Surrogate-model predictions for possibly hypothetical materials.

C10H10Br2O2 (Cc), at 300 K
functional: ML-r2SCAN
ρc_v: 1.58 MJ/(m³ K)

AuSeSiTe (I2_12_12_1), T = 300 K
functional: ML-r2SCAN
ρc_v: 1.40 MJ/(m³ K)

Al2Bi3O16PdV3 (R3), T = 300 K
functional: ML-r2SCAN
ρc_v: 2.50 MJ/(m³ K)

In2Ni3O6 (C2/m), T = 300 K
functional: ML-r²SCAN+U
ρc_v: 3.02 MJ/(m³ K)

GeNa2S4Zn (I-4), T = 300 K
functional: ML-r2SCAN
ρc_v: 1.63 MJ/(m³ K)

O3SiZn (Pnma), T = 300 K
functional: ML-r2SCAN
ρc_v: 3.30 MJ/(m³ K)

MgO6PdTe (P312), T = 300 K
functional: ML-r2SCAN
ρc_v: 2.64 MJ/(m³ K)

CuDy3GeS7 (P6_3), T = 300 K
functional: ML-r2SCAN
ρc_v: 1.85 MJ/(m³ K)

TaBO4 (P21/c), at 300 K
functional: ML-r²SCAN+U
ρc_v: 2.67 MJ/(m³ K)

Ca2OS (Cm), T = 300 K
functional: ML-r2SCAN
ρc_v: 1.81 MJ/(m³ K)

BiCdNaS3 (Cmcm), T = 300 K
functional: ML-r²SCAN+rVV10
ρc_v: 1.67 MJ/(m³ K)

AgCaO8Se2 (C2/m), T = 300 K
functional: ML-r2SCAN
ρc_v: 2.09 MJ/(m³ K)

BaTaAsO6 (P-31c), at 300 K
functional: ML-r2SCAN
ρc_v: 2.11 MJ/(m³ K)

CdO6Rb2Se2 (R-3m), T = 300 K
functional: ML-r2SCAN
ρc_v: 1.97 MJ/(m³ K)

LaLuO3 (Pnma), T = 300 K
functional: ML-r2SCAN
ρc_v: 2.39 MJ/(m³ K)

AgInZrS4 (P4122), at 300 K
functional: ML-r²SCAN+rVV10
ρc_v: 1.69 MJ/(m³ K)